Formula, Space group, Method, Solar absorptance of an opaque sample [%]
hexagonal SrLaPt2B2, "P6_3/mmc, no. 194", ML-r2SCAN, 47.9